Calculated results with some random noise added

Crystal; Symmetry; System; Theory; Remark; Result
m-ZrO2; -; substitutional F on the O site immediately neighbouring a single F atom replacing O; approximate HSE06; -; binding energy at E_F = the conduction band's bottom -0.22 eV
bixbyite In2O3; -; Zr on In's site next to a vacancy of O; approximate HSE06; -; equilibrium binding energy at the host's own trapped hole's level -0.77 eV
4H-SiC; -; Sc-on-Si substitution next to the Si monovacancy; approximate HSE06; "Sc_Si–v_Si(0) can rearrange into a lower defect; the host may rearrange around Sc_Si–v_Si(0); Sc_Si–v_Si can rearrange into a lower defect; v_Si can rearrange into a lower defect"; charge-neutral pair binding energy 0.54 eV
WS2; P63/mmc; migration of interstitial Zn, bulk 2H, charge +2; approximate HSE06; -; diffusion barrier (within the (0 0 1) plane) 0.22 eV